compound  symmetry  system  method  surface energy [J m-2]
Ti2CoGe2  C2/m  (101) surface  ML-r²SCAN+D4  1.7
Y5Ba2Ta3Os10  I4/mmm, no. 139  (107) surface  ML-DFT (PBEsol)  1.4
NaWN2  R-3m  (0001) surface  ML-DFT (PBEsol)  1.0
Mo10Si5P  I422, no. 97  (110) surface  ML-DFT (r2SCAN)  2.3
Hf2Zr2PtCu  P4/mmm  (001) surface  ML-DFT (r2SCAN)  1.7
TiFe2Rh5  Pbam  (001) surface  ML-DFT (r2SCAN)  2.4
SrCa2MnAu4  R-3m, no. 166  (01-15) surface  ML-DFT (r2SCAN)  0.7
Cr6GaFe7Co5  R-3m, no. 166  (11-20) surface  ML-DFT (r2SCAN)  2.4